Estimated by a model fitted to DFT

1. film of P-31m Ta2N(10-10) on P-31m PbSb2O6(10-11): ML-estimated r2SCAN+rVV10 (remark: this method failed a lab check: work of separation) ideal work of separation (W_sep) 3.4 J/m²
2. film of Cmcm HfTe5(010) on P6_3/mmc Ti2AlC(0001): ML-estimated r2SCAN+rVV10 ideal work of separation (W_sep) 2.3 J/m²
3. film of P4/mbm Hf3Ge2(111) on R-3m MgCN2(01-12): ML-estimated r2SCAN+rVV10 (remark: this method failed a lab check: work of separation) ideal work of separation (W_sep) 1.1 J/m²
4. P63/m Si3N4(10-10) on Immm Li2PdO2(001): ML-estimated r2SCAN+rVV10 ideal work of separation (W_sep) 2.7 J/m²